Estimates, from a fitted model

Columns: ML-estimated shear modulus [GPa]; ML-estimated thermal conductivity [W/(cm K)]; ML-estimated enthalpy of formation [eV/atom]
Al(FeS)₂ | 45.0 0.0432 -0.70
ZrZnNi₂Sb₂ | 49.3 0.0304 -0.60
Mg0.01Zn0.99 | 41.1 1.15 -0.06
Y₀.₉₈Sr₀.₀₂CrO₃ | 107 0.0440 -3.2
Ti₀.₉₃Ga₀.₀₇ | 46.3 0.097 -0.10
K₂SmBr₅ | 8.2 0.0060 -2.1
Ba0.92Ni4Sb3.78Sn8.22 | 40.0 0.195 -0.33
Sr₃Ca₂Fe₂S₂O₅ | 45.5 0.0252 -2.5